Estimates, from a fitted model

# ML-estimated bulk modulus [GPa]; ML-estimated room-temperature thermal conductivity [W m⁻¹ K⁻¹]; ML-estimated shear modulus [GPa]
Sb12Se = 39.6 7.3 19.9
Mg(CB)2 = 142 33.5 107
ferrous hydride = 117 21.1 71
Sm1.35Bi0.65Ir2O7 = 187 2.84 66
Pb2CSe2O6 = 46.0 1.01 17.5
SrLa2Pb2O6 = 58 1.39 31.9
HfCd2 = 92 21.0 42.5
Si0.99Ga0.01CO3 = 20.6 9.1 14.0